Machine-learning estimates, not calculations

formula; symmetry; case; functional; result
wurtzite GaN; P63mc; nearest-neighbour configuration of one Fe atom in place of a host Ga atom and Zr at a site normally held by Ga; estimated HSE06; binding energy associated with Fe_Ga(0) + Zr_Ga(+1) → Fe_Ga–Zr_Ga(+1) 0.09 eV
zircon-type HfSiO4; -; B on Si's site next to Be on Si's site; surrogate HSE06; stabilization energy of the pair in B_Si(+1) + Be_Si(0) → B_Si–Be_Si(+1) 1.31 eV
Hf0.5Zr0.5O2 in hafnia's polar orthorhombic form, with Hf and Zr in alternate (001) planes; -; B on the Zr sublattice directly beside Y at a site normally held by Zr; ML-estimated HSE06; binding energy (Fermi level at the host's own trapped hole's level) 0.99 eV
monoclinic HfO2; P21/c; nearest-neighbour configuration of Re at a site normally held by Hf and Sr occupying one Hf site; ML-HSE06; binding energy associated with Re_Hf(+1) + Sr_Hf(-2) → Re_Hf–Sr_Hf(-1) 0.7 eV
4H-SiC; P63mc; W at a Si site beside Mg at a Si site; ML-predicted HSE06; energy gain upon Mg_Si(-2) + W_Si(+1) → Mg_Si–W_Si(-1) 1.29 eV
ceria (CeO2); Fm-3m; Ge on the Ce sublattice paired with one Na atom in an interstitial position at nearest-neighbour distance; estimated HSE06; binding energy for Ge_Ce(+1) + Na_i(+1) → Ge_Ce–Na_i(+2) 0.42 eV
anatase TiO2; -; complex of C at a site normally held by Ti and substitutional Zn on the Ti site at nearest-neighbour separation; ML-HSE06; Fermi-level-dependent binding energy at the host's own trapped hole's level 0.83 eV
wurtzite AlN; -; Na at a site normally held by Al paired with a single As atom replacing N at nearest-neighbour distance; surrogate HSE06; fixed-charge binding energy (q = +1) 2.96 eV
MgO; Fm-3m; Ba_Mg-Zn_Mg pair; ML-estimated HSE06; binding energy for Ba_Mg(+1) + Zn_Mg(+1) → Ba_Mg–Zn_Mg(+2) 0.11 eV
tetragonal rutile SnO2; -; Cd atom occupying a Sn site next to a H interstitial; ML-predicted HSE06; Fermi-level-dependent binding energy at mid-gap 1.33 eV
α-quartz SiO2; -; Zr_Si-Be_i complex; surrogate HSE06; binding energy at E_F = the conduction band's bottom 0.63 eV
zinc-blende AlAs; F-43m; Fe_i defect paired with the Sc-on-Al substitution at nearest-neighbour distance; ML-estimated HSE06; binding energy of the +2 complex 0.23 eV
C; Fd-3m; interstitial F with the Ga_C substitutional defect as its nearest neighbour; ML-estimated HSE06; fixed-charge binding energy for Ga_C(-1) + F_i(-1) → Ga_C–F_i(-2) -1.14 eV
monoclinic ZrO2; -; single Ni interstitial as a nearest neighbour of the Sn_Zr substitutional defect; estimated HSE06; binding energy (attraction positive) for Sn_Zr(-2) + Ni_i(0) → Sn_Zr–Ni_i(-2) 0.53 eV
Ge-I; -; complex of substitutional Mg on the Ge site and a single In atom replacing Ge at nearest-neighbour separation; surrogate HSE06; binding energy for E_F pinned at the conduction band's bottom -0.93 eV
beta-Ga2O3; -; single Mg atom replacing Ga with the K interstitial as its nearest neighbour; ML-predicted HSE06; complex binding energy for total charge +1 0.34 eV